Surrogate-model predictions for possibly hypothetical materials (not first-principles results).

Q: What does ML-DFT-r2SCAN give for Sc3Mg3Na6H14F7 (P1)?
A: The c-axis electron effective mass is 2.9 m0.

Q: What does ML-DFT-r2SCAN give for Am(GeN2)F (P21/m)?
A: The c-axis electron effective mass is 9.7 m0.

Q: What does ML-r2SCAN+rVV10 give for RbClAsSe2Te (C2/m)?
A: The c-axis electron effective mass is 0.56 m0.

Q: What does ML-r2SCAN+rVV10 give for AcH2I (R-3m)?
A: The c-axis electron effective mass is 1.19 m0.

Task: estimate the ML-DFT-r2SCAN result for Mo3AgHfPO10 (Pmmm).
Answer: c-axis electron effective mass 1.51 m0

Task: estimate the ML-DFT-r2SCAN result for Bi6CuCeSO11 (P3m1).
Answer: c-axis electron effective mass 18.8 m0

Task: estimate the ML-DFT-r2SCAN result for Y2GeO5 (Pnma).
Answer: c-axis electron effective mass 0.53 m0

Task: estimate the ML-r2SCAN+rVV10 result for Cs3NbTe2Se2 (Fmm2).
Answer: c-axis electron effective mass 1.32 m0

Task: estimate the ML-DFT-r2SCAN result for sodium holmium sulfide (NaHoS2) (R-3m).
Answer: c-axis electron effective mass 0.67 m0

Q: What does ML-DFT-r2SCAN give for francium palladium fluoride (Fr2PdF6) (I4/mmm)?
A: The c-axis electron effective mass is 4.2 m0.

Q: What does ML-r2SCAN+rVV10 give for strontium beryllium antimonide (Sr2BeSb2) (Ibam)?
A: The c-axis electron effective mass is 0.49 m0.

Q: What does ML-DFT-r2SCAN give for Ca2LaSbO6 (R3)?
A: The c-axis electron effective mass is 0.61 m0.

Task: estimate the ML-r2SCAN+rVV10 result for CsK5P2 (P3m1).
Answer: c-axis electron effective mass 0.229 m0

Task: estimate the ML-DFT-r2SCAN result for YbBi2O4Br (P-1).
Answer: c-axis electron effective mass 34 m0

Q: What does ML-r2SCAN+rVV10 give for potassium indium sulfide (K5InS4) (Pbca)?
A: The c-axis electron effective mass is 0.42 m0.

Task: estimate the ML-DFT-r2SCAN result for sodium gold cadmium fluoride (NaAuCdF6) (P4_2nm).
Answer: c-axis electron effective mass 9.6 m0

Q: What does ML-DFT-r2SCAN give for cobalt scandium oxide (CoSc3O6) (R-3)?
A: The c-axis electron effective mass is 6.9 m0.

Task: estimate the ML-r2SCAN+U result for Sr3BaOTe3 (P4/nmm).
Answer: c-axis electron effective mass 1.31 m0

Task: estimate the ML-r2SCAN+rVV10 result for Al2Cs3I6Cl3 (P-3m1).
Answer: c-axis electron effective mass 0.65 m0

Q: What does ML-DFT-r2SCAN give for lithium platinum sulfide (Li2PtS3) (P-31m)?
A: The c-axis electron effective mass is 0.64 m0.

Task: estimate the ML-DFT-r2SCAN result for potassium lanthanum zirconium oxide (K3LaZr2O7) (P6_3/mcm).
Answer: c-axis electron effective mass 1.35 m0

Task: estimate the ML-r2SCAN+U result for WPb2Cu2GaO8 (Cmce).
Answer: c-axis electron effective mass 2.14 m0

Q: What does ML-DFT-r2SCAN give for Tm2O2Se (P-3m1)?
A: The c-axis electron effective mass is 0.71 m0.

Q: What does ML-DFT-r2SCAN give for ordered Ca0.5Sr0.5AgF3 (C2/m)?
A: The c-axis electron effective mass is 0.63 m0.

Q: What does ML-DFT-r2SCAN give for BiCa2PO6 (Cmc2_1)?
A: The c-axis electron effective mass is 0.77 m0.

Q: What does ML-DFT-r2SCAN give for thorium telluride (Th2Te5) (Pbcn)?
A: The c-axis electron effective mass is 0.49 m0.

Q: What does ML-DFT-r2SCAN give for ordered Sr0.5Ca0.5F2 (I4_1/a)?
A: The c-axis electron effective mass is 0.57 m0.

Q: What does ML-r2SCAN+rVV10 give for KAtF2 (R-3m)?
A: The c-axis electron effective mass is 0.59 m0.

Task: estimate the ML-DFT-r2SCAN result for cesium thallium rhodium fluoride (CsTlRhF6) (P312).
Answer: c-axis electron effective mass 18.0 m0

Q: What does ML-DFT-r2SCAN give for Ba2GdCu2GaO7 (P21)?
A: The c-axis electron effective mass is 1.19 m0.

Q: What does ML-r2SCAN+rVV10 give for CsSeCAs (Pnma)?
A: The c-axis electron effective mass is 1.71 m0.

Q: What does ML-DFT-r2SCAN give for bismuth aluminum zirconium oxide (BiAlZrO6) (Cmm2)?
A: The c-axis electron effective mass is 0.41 m0.